| crystal | symmetry | method | width of hyperbolic range [eV] |
|---|---|---|---|
| ScNi<sub>6</sub>Si<sub>4</sub> | #187 | ML-DFT (r2SCAN) | 0.000 |
| Ru<sub>5</sub>GeB<sub>2</sub> | #18 | ML-DFT (r2SCAN) | 0.000 |
| SrZn2Al4 | Cmmm | ML-r2SCAN+rVV10 | 0.000 |
| La<sub>3</sub>Hf<sub>4</sub>ZrN<sub>9</sub> | #11 | ML-DFT (r2SCAN) | 0.000 |
| Sn7SbAs4 | R3m | ML-r2SCAN+rVV10 | 0.000 |
| HoLuSi<sub>2</sub>Au<sub>2</sub> | #187 | ML-DFT (r2SCAN) | 0.000 |
| SrYb<sub>2</sub>Zn<sub>6</sub> | #191 | ML-DFT (r2SCAN) | 0.000 |
| LaTa<sub>5</sub>Ag<sub>4</sub> | #123 | ML-DFT (r2SCAN) | 0.000 |